Estimates, from a fitted model

For each compound: ML-estimated band gap [eV]; ML-estimated average atomic volume [Å³]; ML-estimated volume modulus [GPa]; ML-estimated microhardness [GPa]
Ag<sub>0.95</sub>ClNa<sub>0.05</sub>, 3.20 22 41.1 0.15
AgAs<sub>4</sub>Cu<sub>4</sub>In<sub>3</sub>O<sub>19</sub>, 2.59 12.6 91 5.8
Sr<sub>5</sub>In<sub>2</sub>Se<sub>8</sub>, 2.33 28 40.8 1.9
Mn<sub>4</sub>As<sub>2</sub>Br<sub>3</sub>, 2.16 23 25.5 1.9
KAg<sub>3</sub>O<sub>2</sub>, 1.75 19.2 38.8 1.4
Sn0.2Ge0.8Se, 1.01 24 34.9 1.2
Cl3CsIn0.089Tl0.801 (I4/m), 2.42 33 15.2 0.9
CuGa<sub>0.8</sub>In<sub>0.2</sub>Te<sub>2</sub>, 1.23 27 48.6 2.3
SrGdSnH, 0.53 25 45.0 2.8
BaMgSO, 4.15 20 64 3.8
Mo<sub>0.96</sub>W<sub>0.04</sub>P<sub>2</sub>O<sub>7</sub>, 2.00 13.2 70 8
Na<sub>0.05</sub>Rb<sub>0.95</sub>SnS<sub>5</sub>As (P2<sub>1</sub>/c), 2.15 27 18.4 1.0
Mg<sub>2</sub>AgGaSe<sub>4</sub>, 2.45 25 53 2.1
Ba2ZnCu2Se2N2, 0.94 19.5 69 3.4
CsLaSe2, 3.20 36 33.6 1.4
Zn<sub>0.36</sub>Cd<sub>2.64</sub>P<sub>2</sub>, 0.80 22 65 2.5